1. tetragonal potassium tetrafluorocuprate(II) (I4/mmm): ML-r2SCAN+U and HSE06 total (electronic + ionic) dielectric constant 6.14
2. Mg2SnP22Ir6 (Imm2): ML-r²SCAN total (electronic + ionic) dielectric constant 22.6
3. monoclinic SrLa₆Ta₂O₁₅ (C2/c): ML-r2SCANh total (electronic + ionic) dielectric constant 23.6
4. rhombohedral EuAuO₂ (R3̄m): ML-r²SCAN total (electronic + ionic) dielectric constant 11.6
5. monoclinic Cd₂AlTaS₆ (P2₁/c): ML-r²SCAN total (electronic + ionic) dielectric constant 35.8
6. SrAg3GaSe4 (Pca21): ML-r²SCAN total (electronic + ionic) dielectric constant 14.3
7. SrCdSn2S6 (Pnma): ML-r2SCAN and r2SCAN+rVV10 total (electronic + ionic) dielectric constant 16.2
8. FeGaH5 (P21/c): ML-r²SCAN total (electronic + ionic) dielectric constant 11.1
9. orthorhombic Mn₃As₂S₆ (Cmc2₁): ML-r2SCAN+rVV10, with PBEsol+U's ε∞ total (electronic + ionic) dielectric constant 19.1
10. tetragonal EuGdV₂O₈ (I4̄m2): ML-HSE total (electronic + ionic) dielectric constant 12.9
11. SrSn(OH)4·H2O (P-1): ML-r²SCAN total (electronic + ionic) dielectric constant 8.1
12. tetragonal ordered Sn₀.₂₅Ge₀.₅Si₀.₂₅ (I4̄2d): ML-r²SCAN total (electronic + ionic) dielectric constant 16.6
13. hexagonal Sr₃(BO₃)As (P6₃/mmc): ML-r²SCAN total (electronic + ionic) dielectric constant 11.5
14. CdBe2As2 (P-3m1): ML-r²SCAN total (electronic + ionic) dielectric constant 23.9
15. triclinic ZnNi₃B₄O₁₀ (P1): ML-r2SCAN+U and HSE06 total (electronic + ionic) dielectric constant 7.4
16. orthorhombic Ba₂ZnSnS₅ (Cmc2₁): ML-r²SCAN total (electronic + ionic) dielectric constant 16.8